Surrogate-model predictions

Within surrogate r²SCAN+rVV10, AgMg (110)/shcherbinaite-type V2O5 (001) (remark: this method failed a lab check: a work of adhesion's change between two substrates) is found to have a W_sep of 2 J/m². Within surrogate r²SCAN+rVV10, orthorhombic CaTi2O4 (001)/cubic HfRu (100) is found to have a W_sep of 2.6 J/m². cubic Rb2TeCl6 (110)/tetragonal CuGaS2 (110) was studied in surrogate r²SCAN+rVV10, where its W_sep equals 0.4 J/m². pyrochlore Gd2Ti2O7 (110)/cubic MgTe2 (110) was studied in surrogate r²SCAN+rVV10, where its W_sep equals 0.6 J/m².